formula	symmetry	system	functional	remark	result
Al2Y5O2	Imma, no. 74	neutral O vacancy, O-rich	ML-r²SCAN	-	formation enthalpy 6.52 eV
strontium(001) in contact with diplatinum silicide (100)	-	-	ML-r2SCAN+rVV10	this method failed a lab check	interfacial work of separation 2.51 J/m^2
Hf3U2Ga12Pd24	P2/m	-	ML-r²SCAN	-	ħω_p 2.40 eV
K3UO4(OH)2·2H2O	P2_1/c, no. 14	-	ML-r²SCAN	-	formation energy -1.86 eV atom⁻¹
amorphous Zr43Si32Al25 oxynitride with 9% N	-	-	ML-r2SCAN+rVV10	a learned potential made the glass	mass density (ρ) 3.98 g/cm³
Nb2Pb2Se7	P2_1, no. 4	(001) surface plane	ML-r2SCAN+rVV10	-	IP 5.28 eV
Cu(S) alloy at 500 K	-	-	ML-r²SCAN	-	intergranular segregation free energy -1.00 eV
Fe10LuCa2Ge2S11	I4/m, no. 87	-	ML-r2SCAN, from the Fermi surface	-	mean plasma energy ħω_p 0.94 eV
InCeLaBa2S7	P2_1/m, no. 11	-	ML-r2SCAN+rVV10	-	electron effective mass m* 32 m0
ScPd on top of silicon(111)	-	-	ML-r2SCAN with HSE06 band edges	this method failed a lab check	n-SBH 0.26 eV
Ga5Zr6	Immm, no. 71	-	ML-r²SCAN	-	bulk modulus B 112 GPa
Ir20Ga10Zn3Sc2Mg5	P4/mmm, no. 123	-	ML-r²SCAN	-	formation energy -0.59 eV atom⁻¹
AcMgPt2	P63/mmc	(0001) surface	ML-r²SCAN	-	E_surf 1.14 J/m^2
crystalline MoZn on amorphous ZrO2	-	-	ML-r²SCAN	a learned potential made the glass	unrelaxed Wad 1.98 J/m^2
U3CaNa4N8	R-3m, no. 166	-	ML-r²SCAN	-	optical dielectric constant 6.61
Ta4Hf3Ba3Cs3SbO23	P3m1, no. 156	-	ML-r²SCAN	-	predicted bandgap 3.35 eV
Rh3PtMg4	P3m1	-	ML-r²SCAN	-	predicted bandgap 0.00 eV
FeIr on amorphous ZrO2 with 7 O/nm² between them	-	-	ML-r²SCAN	a learned potential made the glass	unrelaxed Wad 2.35 J/m^2
ZnNi8	P-1, no. 2	-	ML-PBEsol with spin–orbit coupling	-	resistivity ρ at 300 K 3.95 μΩ-cm
Fm-3m MnSe(100) on P63/mmc MoSe2(0001)	-	-	ML-r2SCAN+rVV10 with HSE06 band edges	-	valence band offset (MnSe relative to MoSe2) 0.48 eV
RbZrP2O7	C2	-	ML-r2SCAN+rVV10	-	electron effective mass m* 6.5 m0
LaLi3As2	R-3m, no. 166	neutral La vacancy, La-rich	ML-r2SCAN+rVV10	-	formation enthalpy 6.17 eV
Zr5KCs3Se9O3	P-1, no. 2	-	ML-r2SCAN+rVV10	-	predicted bandgap 1.69 eV
amorphous Zr54Pt31Ti15	-	-	ML-r²SCAN	a learned potential made the glass; the modulus is about 15% above a fully relaxed glass's	elastic modulus 88 GPa
Al6Ti3Ge	Cmmm, no. 65	(151) surface plane	ML-PBEsol	-	E_surf 1.60 J/m^2
Tl3Ga2O10H5	Pnma, no. 62	-	ML-r2SCAN+rVV10	-	formation energy -1.23 eV atom⁻¹
LaIn6Sn4	P-6m2	-	ML-r²SCAN	-	formation energy -0.11 eV atom⁻¹
Zn2Ni2HPt3	Immm, no. 71	-	ML-r²SCAN	-	rigidity modulus 70 GPa
UNaTlS3	Cmcm, no. 63	-	ML-r²SCAN	-	mh* 7.3 m0
Fm-3m copper(110) covered by Pm-3m ZrRu(100), coincidence cell 3	-	-	ML-r2SCAN+rVV10	this method failed a lab check	interfacial work of separation 3.82 J/m^2
stack of two Ta2CuS4 monolayers	-	-	ML-r2SCAN+rVV10	this method failed a lab check	work of adhesion 0.400 J/m^2
TiO2	Pbca, no. 61	V_O migration, ion charge: -2, path: the easiest	ML-HSE06 on a learned potential's paths	-	Em 1.02 eV